Estimated by a model fitted to DFT

| formula | case | method | binding energy (Fermi level at the conduction band's bottom) [eV] |
|---|---|---|---|
| zinc-blende InP | Hf_In-Re_In complex | ML-predicted HSE06 | 0.09 |